Task: estimate the ML-DFT-r2SCAN result for Cd and Se on each other's sites in CdSe (F-43m) (charge: 0).
Answer: energy to exchange two nearby atoms 5.23 eV

Q: What does ML-DFT-r2SCAN give for As and Ga on each other's sites in Ga2AsP (I-42d) (charge: 0)?
A: The energy to exchange two nearby atoms is 2.89 eV.